Estimated by a model fitted to DFT

With estimated r2SCAN+rVV10, we obtain for P213 CoSi(111) on Fm-3m SrF2(111) (remark: this method failed a lab check: work of separation) an interfacial work of separation of 0.55 J m-2.
Calculations on AuZn(110) on CaSnF6(01-12) with estimated r2SCAN+rVV10 (remark: this method failed a lab check: work of separation) yield an interfacial work of separation of 0.46 J m-2.
Calculations on Ta4N5(001) on YB4(001) with estimated r2SCAN+rVV10 yield an interfacial work of separation of 2.82 J m-2.
With estimated r2SCAN+rVV10, we obtain for AlB2-type YSi2(10-11) on La2GeI2(0001) (remark: this method failed a lab check: work of separation) an interfacial work of separation of 0.33 J m-2.
With estimated r2SCAN+rVV10, we obtain for Nb5Si3(100) on ZrB12(100) an interfacial work of separation of 4.84 J m-2.
With estimated r2SCAN+rVV10, we obtain for NbAu2(11-20) on NaRhO2(0001) (remark: this method failed a lab check: work of separation) an interfacial work of separation of 1.1 J m-2.
With estimated r2SCAN+rVV10, we obtain for the Co(0001)/NiGe(111) interface (remark: this method has passed no lab check, and failed one on pairs that react) an interfacial work of separation of 3.4 J m-2.
Calculations on TiB2(10-12) on Cr5B3(112) with estimated r2SCAN+rVV10 yield an interfacial work of separation of 5.05 J m-2.
With estimated r2SCAN+rVV10, we obtain for Pd4S(100) on MnPt(110) an interfacial work of separation of 3.48 J m-2.
Calculations on LaMg(100) on TiTc(110) with estimated r2SCAN+rVV10 yield an interfacial work of separation of 2.67 J m-2.
With estimated r2SCAN+rVV10, we obtain for GeSb2Te4(0001) on Si(110) an interfacial work of separation of 0.74 J m-2.
Calculations on RuAl(100) on TiSe(10-10) with estimated r2SCAN+rVV10 yield an interfacial work of separation of 4.09 J m-2.
With estimated r2SCAN+rVV10, we obtain for the CuZn(110)/LaInO3(100) interface (remark: this method failed a lab check: a work of adhesion's change between two substrates) an interfacial work of separation of 1.23 J m-2.
Calculations on the Mo(110)/Sr-ended SrVO3(001) interface with estimated r2SCAN+rVV10 (remark: this method has passed no lab check, and failed one on pairs that react) yield an interfacial work of separation of 1.19 J m-2.
Calculations on CuTe(001) on In4Sn3O12(001) with estimated r2SCAN+rVV10 (remark: this method failed a lab check: work of separation) yield an interfacial work of separation of 0.36 J m-2.
Calculations on the AgMg(110)/MoO2(010) interface with estimated r2SCAN+rVV10 (remark: this method has passed no lab check, and failed one on pairs that react) yield an interfacial work of separation of 1.87 J m-2.
Calculations on R-3m Sb(0001) on Im-3m Mo(110) with estimated r2SCAN+rVV10 yield an interfacial work of separation of 1.94 J m-2.
Calculations on monoclinic HfZrO4(102) [ferroelectric hafnia (210)] on CaCO3(10-11) with estimated r2SCAN+rVV10 yield an interfacial work of separation of 1.55 J m-2.
With estimated r2SCAN+rVV10, we obtain for Au(111) on SrY2O4(001) (remark: this method failed a lab check: work of separation) an interfacial work of separation of 1.01 J m-2.
With estimated r2SCAN+rVV10, we obtain for BiTi8O7(010) on ZrPtGe(100) an interfacial work of separation of 2.54 J m-2.
Calculations on Fm-3m Ir(110) on P63/mmc La(0001) with estimated r2SCAN+rVV10 yield an interfacial work of separation of 4.72 J m-2.
Calculations on Fm-3m HoTe(100) on Fm-3m TmN(100) with estimated r2SCAN+rVV10 (remark: this method failed a lab check: work of separation) yield an interfacial work of separation of 0.96 J m-2.
Calculations on HgCdTe2(100) [zincblende (110)] on orthorhombic SrZrO3(001) with estimated r2SCAN+rVV10 yield an interfacial work of separation of 0.63 J m-2.
With estimated r2SCAN+rVV10, we obtain for NbRu(101) on Ni(100) an interfacial work of separation of 4.89 J m-2.